Machine-learning estimates, not calculations

formula & functional & remark & work of separation [J/m²] \\
\hline
Au(001) on Hf-ended SrHfO3(010) (orthorhombic perovskite structure) & estimated r2SCAN+rVV10 & this method failed a lab check: a work of adhesion's change between two substrates & 1.06 \\
P63/mmc V2AlC(0001) on Fd-3m NdMg2(100) & estimated r2SCAN+rVV10 & - & 3 \\
Fm-3m NaBr(100)/R-3m CuFeO$_2$(01-12) & estimated r2SCAN+rVV10 & - & 0.4 \\
Pm-3m FeCo(110)/I-42d CuGaSe$_2$(110) & estimated r2SCAN+rVV10 & this method failed a lab check: work of separation & 1.89 \\
Fm-3m HfC(100)/I-42d CuInSe$_2$(110) & estimated r2SCAN+rVV10 & this method failed a lab check: work of separation & 0.79 \\
C2/m Ta$_2$Te$_3$(20-1)/Pm-3n Mo$_3$Ge(110) & estimated r2SCAN+rVV10 & - & 1.69 \\
Sc(0001) bonded to TiAl-ended Ti$_3$AlC(111) & estimated r2SCAN+rVV10 & this method has passed no lab check, and failed one on pairs that react & 3.31 \\
Pca21 HfO2(210) on P63mc ZnO(11-20) & estimated r2SCAN+rVV10 & - & 1.59 \\
Pt3Sn(111) on MoO2(100) (tugarinovite structure) & estimated r2SCAN+rVV10 & this method has passed no lab check, and failed one on pairs that react & 1.68 \\
Ag(001) on PdSi(011) (MnP structure) & estimated r2SCAN+rVV10 & this method has passed no lab check, and failed one on pairs that react & 2.19 \\
Im-3m Na(110)/Fm-3m NdSb(100) & estimated r2SCAN+rVV10 & - & 0.58 \\
Pm-3m TiRe(111)/Fm-3m Ir(110) & estimated r2SCAN+rVV10 & - & 6.79 \\